Machine-learning estimates, not calculations

Rh(111) on TaSi2(0001) (C40 structure) / estimated r2SCAN+rVV10 (remark: this method has passed no lab check, and failed one on pairs that react) / work of separation: 5.2 J/m2